According to ML-r2SCAN meta-GGA, the (10-10) surface of Hg5BeS6 (P31m) has an ionization potential (IP) of 5.81 eV. According to ML-r2SCAN meta-GGA, the (142) surface of LiCu2AsS4 (Pmn2_1) has an ionization potential (IP) of 5.23 eV. At the ML-r²SCAN+rVV10 level, the (011) surface of RuTeSe (Fdd2) shows an ionization potential (IP) of 4.89 eV. According to ML-r2SCAN meta-GGA, the (112) surface of ordered Mg0.5Hg0.5S (P-4m2) has an ionization potential (IP) of 6.28 eV. According to ML-r2SCAN meta-GGA, the (001) surface of ZrOSe (P4/nmm) has an ionization potential (IP) of 6.48 eV. According to ML-r²SCAN+rVV10, the (001) surface of GeO (Pnma) has an ionization potential (IP) of 5.26 eV. According to ML-r²SCAN+rVV10, the (001) surface of KAl6O2N5 (P-4m2) has an ionization potential (IP) of 1.24 eV. According to ML-r²SCAN+rVV10, the (11-20) surface of Nd2LaIn3O9 (P6_3cm) (remark: 4f levels left out) has an ionization potential (IP) of 5.76 eV. According to ML-r2SCAN meta-GGA, the (100) surface of KCdAsO4 (Pnma) has an ionization potential (IP) of 5.45 eV. According to ML-r2SCAN meta-GGA, the (110) surface of Tb3Co5B12S8N13 (P1) (remark: 4f levels left out) has an ionization potential (IP) of 5.00 eV. At the ML-r²SCAN+U+rVV10 level, the (110) surface of Bi2MgMnO6 (C2/c) shows an ionization potential (IP) of 5.31 eV. According to ML-r2SCAN meta-GGA, the (110) surface of KMgPO4 (P2_1) has an ionization potential (IP) of 5.61 eV. At the ML-r2SCAN meta-GGA level, the (021) surface of Ba2NdSbO6 (C2/m) (remark: 4f levels left out) shows an ionization potential (IP) of 4.18 eV. According to ML-r2SCAN meta-GGA, the (100) surface of LaSe2 (P21/c) has an ionization potential (IP) of 5.46 eV. At the ML-r2SCAN meta-GGA level, the (001) surface of CaLaH5 (P4/mmm) shows an ionization potential (IP) of 4.44 eV. According to ML-r²SCAN+rVV10, the (11-1) surface of Rb2SnS3 (C2/m) has an ionization potential (IP) of 4.89 eV.